Machine-learning estimates, not calculations

{"formula": "SiO₂(110) [I4̄2d] covered by trigonal Ge₂Sb₂Te₅(0001)", "xc": "ML-predicted r2SCAN+rVV10", "work of separation [J/m²]": 0.33}
{"formula": "tetragonal BaHI(001) covered by cubic MgAu(100)", "xc": "ML-predicted r2SCAN+rVV10", "remark": "this method failed a lab check: work of separation", "work of separation [J/m²]": 0.42}
{"formula": "P63/mmc Cd(10-10) on P21/c La2Si2O7(001)", "xc": "ML-predicted r2SCAN+rVV10", "remark": "this method failed a lab check: work of separation", "work of separation [J/m²]": 0.63}
{"formula": "cubic BaO(100) covered by hexagonal NbSe₂(0001)", "xc": "ML-predicted r2SCAN+rVV10", "remark": "this method failed a lab check: work of separation", "work of separation [J/m²]": 0.58}
{"formula": "orthorhombic MoP₂(111) covered by L12-ordered CuAu₃(100)", "xc": "ML-predicted r2SCAN+rVV10", "work of separation [J/m²]": 2.35}
{"formula": "tetragonal MgF₂(110) covered by tetragonal PdS(101)", "xc": "ML-predicted r2SCAN+rVV10", "work of separation [J/m²]": 0.56}
{"formula": "I4/mcm Ir3Si(001) on P6/mmm LaCu2(10-11)", "xc": "ML-predicted r2SCAN+rVV10", "work of separation [J/m²]": 3.98}
{"formula": "Fm-3m NiSi2(111) on R-3m RbLuS2(0001)", "xc": "ML-predicted r2SCAN+rVV10", "remark": "this method failed a lab check: work of separation", "work of separation [J/m²]": 0.43}
{"formula": "Fm-3m YSe(100) on P63/mmc Co(0001)", "xc": "ML-predicted r2SCAN+rVV10", "work of separation [J/m²]": 2.16}
{"formula": "Pm-3m VTc(100) on R-3m KTbS2(0001)", "xc": "ML-predicted r2SCAN+rVV10", "remark": "this method failed a lab check: work of separation", "work of separation [J/m²]": 0.43}
{"formula": "R-3m AgScO2(0001) on P42/mnm MgF2(110)", "xc": "ML-predicted r2SCAN+rVV10", "work of separation [J/m²]": 0.36}
{"formula": "orthorhombic GeSe(100) covered by cubic MgAu(100)", "xc": "ML-predicted r2SCAN+rVV10", "remark": "this method failed a lab check: work of separation", "work of separation [J/m²]": 1.02}
{"formula": "Pm-3m TiRu(110) on P63/mmc Ti2GaN(0001)", "xc": "ML-predicted r2SCAN+rVV10", "work of separation [J/m²]": 4.97}
{"formula": "3C-Ag(110) covered by body-centered cubic Ta(111)", "xc": "ML-predicted r2SCAN+rVV10", "work of separation [J/m²]": 3.31}
{"formula": "cubic CsBr(100) covered by tetragonal BiOI(001)", "xc": "ML-predicted r2SCAN+rVV10", "work of separation [J/m²]": 0.15}
{"formula": "F-43m CdSe(110) on I-42d MgSiAs2(001)", "xc": "ML-predicted r2SCAN+rVV10", "work of separation [J/m²]": 0.69}
{"formula": "tetragonal KAgO(101) covered by orthorhombic Cu₃Sn(100)", "xc": "ML-predicted r2SCAN+rVV10", "remark": "this method failed a lab check: work of separation", "work of separation [J/m²]": 0.72}
{"formula": "rhombohedral KHoS₂(101̄4) covered by cubic YPt₃(110)", "xc": "ML-predicted r2SCAN+rVV10", "remark": "this method failed a lab check: work of separation", "work of separation [J/m²]": 1.85}
{"formula": "half-Heusler TaRuSb(110) covered by tetragonal Mo₅Ge₃(110)", "xc": "ML-predicted r2SCAN+rVV10", "remark": "this method failed a lab check: work of separation", "work of separation [J/m²]": 3.33}
{"formula": "orthorhombic TcP₃(100) covered by orthorhombic Mo₂C(010)", "xc": "ML-predicted r2SCAN+rVV10", "remark": "this method failed a lab check: work of separation", "work of separation [J/m²]": 3.58}
{"formula": "cubic TiW(100) [bcc (100)] covered by cubic Nb₃Al₂C(100)", "xc": "ML-predicted r2SCAN+rVV10", "work of separation [J/m²]": 5.19}
{"formula": "tetragonal Ba₂CaWO₆(110) covered by α-Tl(0001)", "xc": "ML-predicted r2SCAN+rVV10", "remark": "this method failed a lab check: work of separation", "work of separation [J/m²]": 0.62}
{"formula": "Sc(0001)/Zr-ended Zr₂SnC(0001)", "xc": "ML-predicted r2SCAN+rVV10", "remark": "this method has passed no lab check, and failed one on pairs that react", "work of separation [J/m²]": 3.03}
{"formula": "chalcopyrite AgGaTe₂(110) covered by anti-ThCr2Si2-type Gd₂BiO₂(101)", "xc": "ML-predicted r2SCAN+rVV10", "remark": "this method failed a lab check: work of separation", "work of separation [J/m²]": 1}
{"formula": "P-6m2 MoC(11-20) on P3121 GeO2(10-11)", "xc": "ML-predicted r2SCAN+rVV10", "remark": "this method failed a lab check: work of separation", "work of separation [J/m²]": 2.31}
{"formula": "Pm-3m LaSn3(100) on P-3m1 MgBr2(0001)", "xc": "ML-predicted r2SCAN+rVV10", "remark": "this method failed a lab check: work of separation", "work of separation [J/m²]": 0.38}
{"formula": "I4/mcm Ba3SiO5(001) on P42/nmc HfO2(001)", "xc": "ML-predicted r2SCAN+rVV10", "work of separation [J/m²]": 1.38}
{"formula": "Ir(111) on Li3PO4(110) (lithiophosphate structure)", "xc": "ML-predicted r2SCAN+rVV10", "remark": "this method failed a lab check: a work of adhesion's change between two substrates", "work of separation [J/m²]": 0.71}
{"formula": "Cmcm V2B3(010) on P42/mnm RuO2(110)", "xc": "ML-predicted r2SCAN+rVV10", "work of separation [J/m²]": 5.17}
{"formula": "orthorhombic ZnGeN₂(010) covered by orthorhombic NiSi(001)", "xc": "ML-predicted r2SCAN+rVV10", "remark": "this method failed a lab check: work of separation", "work of separation [J/m²]": 2.59}
{"formula": "Pm-3m Ni3Si(100) on P6422 TaSi2(0001)", "xc": "ML-predicted r2SCAN+rVV10", "work of separation [J/m²]": 5.57}
{"formula": "P-421c Pd4S(100) on I-42d CuGaS2(110)", "xc": "ML-predicted r2SCAN+rVV10", "remark": "this method failed a lab check: work of separation", "work of separation [J/m²]": 1.78}